Estimated by a model fitted to DFT

Calculations on Pm-3m TmTl(111) on Pm-3m PrHg(111) with estimated r²SCAN+rVV10 yield an ideal work of separation (W_sep) of 2.4 J/m². With estimated r²SCAN+rVV10, we obtain for Al3Sc(111)/tin monoxide (001) (remark: this method failed a lab check: a work of adhesion's change between two substrates) a separation work of 0.7 J/m². Calculations on yttrium monoselenide (100) (Fm-3m) on a BaZrN2(001) (P4/nmm) substrate with estimated r²SCAN+rVV10 (remark: this method failed a lab check: work of separation) yield an ideal work of separation (W_sep) of 1.3 J/m². With estimated r²SCAN+rVV10, we obtain for pentaniobium trisilicide (100) (I4/mcm) on a bismuth germanate (100) (I-43d) substrate (remark: this method failed a lab check: work of separation) an ideal work of separation (W_sep) of 2.4 J/m².